Output of a DFT surrogate for known or invented materials:

formula  symmetry  theory  electronic DOS at the Fermi energy [per eV per atom]
La6NiTe2  P-62m  ML-DFT-r2SCAN  0.9
CoAsTe  P21/c  ML-DFT-r2SCAN  0.12